Approximate values from a learned model for real and hypothetical materials

ML-r2SCAN+rVV10 with HSE06 band edges gives a NbSb₂(001) (C2/m) contact to HgCdTe₂(001) (P-4m2) [zincblende (100)] (remark: this method failed a lab check) an electron barrier of -0.27 eV.
ML-r2SCAN+rVV10 with HSE06 band edges predicts that a Ti(10-10) (P6₃/mmc) contact to RbAlF₄(100) (P4/mbm), lattice match 2 (remark: this method failed a lab check) has an electron barrier of 2.11 eV.
ML-r2SCAN+rVV10 with HSE06 band edges predicts that Fm-3m ThGe(100) on R-3m NiCl2(0001) (remark: this method failed a lab check) has an electron barrier of 1.01 eV.
ML-r2SCAN+rVV10 with HSE06 band edges gives a W₅Si₃(110) (I4/mcm) contact to InGaSb₂(001) (P-4m2) [zincblende (100)] (remark: this method failed a lab check) an electron barrier of 0.10 eV.
ML-r2SCAN+rVV10 with HSE06 band edges gives P63/mmc Hf(0001) on Pnnm In4Se3(010) (remark: this method failed a lab check) an electron barrier of 0.12 eV.
ML-r2SCAN+rVV10 with HSE06 band edges predicts that a FeNi₃(110) (Pm-3m) contact to CuInSe₂(110) (I-42d) (remark: this method failed a lab check) has an electron barrier of -0.11 eV.
ML-r2SCAN+rVV10 with HSE06 band edges gives a Co(111) (Fm-3m) contact to SrH₂(001) (Pnma) (remark: this method failed a lab check) an electron barrier of 0.96 eV.
ML-r2SCAN+rVV10 with HSE06 band edges gives a TaSe₃(001) (P2₁/m) contact to ZrOS(110) (P2₁3) (remark: this method failed a lab check) an electron barrier of 1.93 eV.
ML-r2SCAN+rVV10 with HSE06 band edges predicts that a Pd₄Se(001) (P-42₁c) contact to SiGe(110) (F-43m) (remark: this method failed a lab check) has an electron barrier of 0.77 eV.
ML-r2SCAN+rVV10 with HSE06 band edges gives a CrSb(10-10) (P6₃/mmc) contact to Zn₂SnO₄(001) (Imma) [spinel (100)] (remark: this method failed a lab check) an electron barrier of 0.12 eV.
ML-r2SCAN+rVV10 with HSE06 band edges gives a PrB₆(111) (Pm-3m) contact to ZnCl₂(0001) (P-3m1) (remark: this method failed a lab check; 4f levels left out) an electron barrier of 0.61 eV.
ML-r2SCAN+rVV10 with HSE06 band edges predicts that Cmcm ScSi(010) on P21 Te2O5(001) (remark: this method failed a lab check) has an electron barrier of 0.49 eV.
ML-r2SCAN+rVV10 with HSE06 band edges gives an Al(100) (Fm-3m) contact to Sr₂Ge(001) (Pnma) (remark: this method failed a lab check) an electron barrier of 0.46 eV.
ML-r2SCAN+rVV10 with HSE06 band edges gives a Rh(100) (Fm-3m) contact to Nd₂O₃(0001) (P-3m1) (remark: this method failed a lab check; 4f levels left out) an electron barrier of 2.49 eV.
ML-r2SCAN+rVV10 with HSE06 band edges gives a Co(100) (Fm-3m) contact to Cu₂O(110) (Pn-3m) (remark: this method failed a lab check) an electron barrier of 0.90 eV.
ML-r2SCAN+rVV10 with HSE06 band edges predicts that Pm-3m TiRe(100) on P312 SrGeTeO6(11-20) (remark: this method failed a lab check) has an electron barrier of 0.91 eV.
ML-r2SCAN+rVV10 with HSE06 band edges predicts that a MnBi(10-10) (P6₃/mmc) contact to BeSe(110) (F-43m) (remark: this method failed a lab check) has an electron barrier of 1.37 eV.
ML-r2SCAN+rVV10 with HSE06 band edges gives P63/mmc Hf(10-11) on P-3m1 CaMg2Sb2(0001) (remark: this method failed a lab check) an electron barrier of 0.29 eV.
ML-r2SCAN+rVV10 with HSE06 band edges predicts that an Ir(111) (Fm-3m) contact to BaSiO₃(001) (P2₁2₁2₁) (remark: this method failed a lab check) has an electron barrier of 2.94 eV.
ML-r2SCAN+rVV10 with HSE06 band edges gives a Li(110) (Im-3m) contact to RbI(100) (Fm-3m) (remark: this method failed a lab check) an electron barrier of 0.54 eV.
ML-r2SCAN+rVV10 with HSE06 band edges gives a RuO₂(110) (P4₂/mnm) contact to BaAl₂O₄(0001) (P6₃22) (remark: this method failed a lab check) an electron barrier of 3.44 eV.
ML-r2SCAN+rVV10 with HSE06 band edges predicts that a Ta₂B(001) (I4/mcm) contact to CdSe(11-20) (P6₃mc) (remark: this method failed a lab check) has an electron barrier of -0.38 eV.
ML-r2SCAN+rVV10 with HSE06 band edges gives a PtSi(101) (Pnma) contact to ZnS(110) (F-43m) (remark: this method failed a lab check) an electron barrier of 1.67 eV.
ML-r2SCAN+rVV10 with HSE06 band edges predicts that Pm-3m LuMg(110) on Pmc21 AlGaN2(110) [wurtzite (10-10)], fit 2 (remark: this method failed a lab check) has an electron barrier of 1.66 eV.
ML-r2SCAN+rVV10 with HSE06 band edges predicts that I4/mmm TiAl3(001) on R-3m RbLuO2(10-14) (remark: this method failed a lab check) has an electron barrier of 1.05 eV.
ML-r2SCAN+rVV10 with HSE06 band edges gives a Sc₂C(0001) (P-3m1) contact to SrSnO₃(001) (Pnma) (remark: this method failed a lab check) an electron barrier of -0.31 eV.
ML-r2SCAN+rVV10 with HSE06 band edges gives an YSi₂(11-20) (P6/mmm) contact to NaO(10-10) (P-62m) (remark: this method failed a lab check) an electron barrier of 1.16 eV.
ML-r2SCAN+rVV10 with HSE06 band edges predicts that a HoMg(111) (Pm-3m) contact to AlInP₂(112) (P-4m2) [zincblende (110)] (remark: this method failed a lab check; 4f levels left out) has an electron barrier of 0.87 eV.
ML-r2SCAN+rVV10 with HSE06 band edges gives a Re(10-10) (P6₃/mmc) contact to SrV₂O₆(100) (Pnma) (remark: this method failed a lab check) an electron barrier of 0.42 eV.
ML-r2SCAN+rVV10 with HSE06 band edges gives a CrB(010) (Cmcm) contact to CdS(110) (F-43m) (remark: this method failed a lab check) an electron barrier of 0.06 eV.
ML-r2SCAN+rVV10 with HSE06 band edges predicts that a FeAl₃Si₂(110) (Pbcn) contact to CoF₂(100) (P4₂/mnm) (remark: this method failed a lab check) has an electron barrier of 2.33 eV.
ML-r2SCAN+rVV10 with HSE06 band edges gives a NbAs(101) (I4₁md) contact to RbBiS₂(10-11) (R-3m) (remark: this method failed a lab check) an electron barrier of -0.19 eV.